These calculated values have been blurred a little, so none is exact

{"formula": "Hf0.5Zr0.5O2 in hafnia's polar orthorhombic form, with Hf and Zr in alternate (001) planes", "case": "La occupying one Zr site directly beside W at a site normally held by Hf", "xc": "approximate HSE06", "remark": "some electrons of La_Zr–W_Hf(-4) may be the host's own; some electrons of W_Hf(-3) may be the host's own", "association energy for La_Zr(-1) + W_Hf(-3) → La_Zr–W_Hf(-4) [eV]": 0.02}
{"formula": "SiC", "sg": "F-43m", "case": "interstitial La diffusion, 3C, charge +3", "xc": "approximate r2SCAN", "long-range migration barrier (in all three dimensions) [eV]": 3.09}
{"formula": "alpha-Al2O3", "sg": "R-3c", "case": "complex of magnesium on the aluminum site and substitutional zirconium on the aluminum sublattice", "xc": "approximate HSE06", "fixed-charge binding energy (q = -2) [eV]": -0.22}
{"formula": "monoclinic HfO2", "case": "complex of C on the O site and Sr on the Hf site", "xc": "approximate HSE06", "remark": "C_O–Sr_Hf(+4) may not be converged; the host may rearrange around C_O(+6); C_O(+6) may not be converged; the host may rearrange around Sr_Hf(+2)", "binding energy at E_F = the host's own trapped hole's level [eV]": 0.26}
{"formula": "wurtzite GaN", "case": "C on N's site next to Cd on Ga's site", "xc": "approximate HSE06", "Fermi-level-dependent binding energy at the conduction band's bottom [eV]": -0.96}
{"formula": "silicon", "case": "Se_Si-Sn_Si complex", "xc": "approximate HSE06", "complex binding energy with E_F at mid-gap [eV]": 0.84}